Estimates for ideal, clean interfaces

- rhombohedral Cs<sub>2</sub>O(0001)/hexagonal MoS<sub>2</sub>(0001) interface: ML-estimated r2SCAN+rVV10 work of separation 0.42 J/m²